Machine-learning estimates, not calculations

Q: What does ML-predicted r2SCAN+rVV10 give for P63/mmc Ta2GaC(0001) on P4/mmm FePd(101)?
A: The work of separation is 4.77 J/m².

Q: What does ML-predicted r2SCAN+rVV10 give for Rh(111) on LiAlO2(100) (γ-LiAlO2 structure) (remark: this method failed a lab check: a work of adhesion's change between two substrates)?
A: The work of separation is 0.77 J/m².

Q: What does ML-predicted r2SCAN+rVV10 give for Rb2Se(110) [Fm-3m] grown on ZnF2(100) [P4_2/mnm]?
A: The work of separation is 0.82 J/m².

Q: What does ML-predicted r2SCAN+rVV10 give for Ti5Te4(110) [I4/m] grown on SrMg2N2(10-11) [P-3m1] (remark: this method failed a lab check: work of separation)?
A: The work of separation is 1.15 J/m².

Task: estimate the ML-predicted r2SCAN+rVV10 result for Ti5Si4(100) [P4_12_12] grown on V3B4(112) [Immm].
Answer: work of separation 4.09 J/m²

Task: estimate the ML-predicted r2SCAN+rVV10 result for Cmcm SrSn(010) on P-3m1 Ag2BaS2(0001) (remark: this method failed a lab check: work of separation).
Answer: work of separation 1.15 J/m²

Q: What does ML-predicted r2SCAN+rVV10 give for Pt(100) [Fm-3m] grown on AcOBr(001) [P4/nmm] (remark: this method failed a lab check: work of separation)?
A: The work of separation is 0.71 J/m².

Task: estimate the ML-predicted r2SCAN+rVV10 result for Fe3O4(100) [Fd-3m] grown on LaNi2(100) [Fd-3m].
Answer: work of separation 2.4 J/m²

Task: estimate the ML-predicted r2SCAN+rVV10 result for Au(111) [Fm-3m] grown on Ta3N5(001) [Cmcm] (remark: this method failed a lab check: work of separation).
Answer: work of separation 1.31 J/m²

Q: What does ML-predicted r2SCAN+rVV10 give for P4/nmm TaMoN(001) on P63/mmc LiO(10-12) (remark: this method failed a lab check: work of separation)?
A: The work of separation is 4.5 J/m².

Task: estimate the ML-predicted r2SCAN+rVV10 result for C(0001) [P6_3/mmc] grown on Y2BiO2(101) [I4/mmm].
Answer: work of separation 0.54 J/m²

Task: estimate the ML-predicted r2SCAN+rVV10 result for Mo2C(111) [Pbcn] grown on Au2O3(010) [Fdd2] (remark: this method failed a lab check: work of separation).
Answer: work of separation 4.85 J/m²

Task: estimate the ML-predicted r2SCAN+rVV10 result for P6222 NbSi2(10-10) on P6/mmm NbAu2(10-11).
Answer: work of separation 3.21 J/m²

Task: estimate the ML-predicted r2SCAN+rVV10 result for Ru(10-11) [P6_3/mmc] grown on InF3(0001) [R-3c] (remark: this method failed a lab check: work of separation).
Answer: work of separation 0.96 J/m²

Q: What does ML-predicted r2SCAN+rVV10 give for Nb(111) [Im-3m] grown on Sc5Ge3(10-11) [P6_3/mcm]?
A: The work of separation is 3 J/m².

Task: estimate the ML-predicted r2SCAN+rVV10 result for P-31c Ti6O(0001) on P-3m1 Ti2O(0001).
Answer: work of separation 4.8 J/m²

Q: What does ML-predicted r2SCAN+rVV10 give for BaMg2Sb2(10-11) [P-3m1] grown on Si3N4(10-10) [P31c]?
A: The work of separation is 1.69 J/m².

Q: What does ML-predicted r2SCAN+rVV10 give for P213 CoSi(110) on Fm-3m Ag(111)?
A: The work of separation is 2.12 J/m².

Task: estimate the ML-predicted r2SCAN+rVV10 result for Ni(111) on MoC(10−11) (tungsten carbide structure) (remark: this method has passed no lab check, and failed one on pairs that react).
Answer: work of separation 4.06 J/m²

Task: estimate the ML-predicted r2SCAN+rVV10 result for Pnma Sr3GeO(010) on F-43m BeS(100).
Answer: work of separation 2.31 J/m²

Task: estimate the ML-predicted r2SCAN+rVV10 result for CoAl(110) bonded to MnP-type NiGe(210) (remark: this method has passed no lab check, and failed one on pairs that react).
Answer: work of separation 2.79 J/m²

Q: What does ML-predicted r2SCAN+rVV10 give for Ag3Sn(001) [Pmmn] grown on Pd2Ge(11-21) [P-62m]?
A: The work of separation is 2.01 J/m².

Q: What does ML-predicted r2SCAN+rVV10 give for NdMg2(111) [Fd-3m] grown on GaN(0001)A [P6_3mc] (remark: this method failed a lab check: work of separation)?
A: The work of separation is 3.72 J/m².

Q: What does ML-predicted r2SCAN+rVV10 give for Ag(111) on TaN-ended TaN(11−21) (ε-TaN structure) (remark: this method has passed no lab check, and failed one on pairs that react)?
A: The work of separation is 2.01 J/m².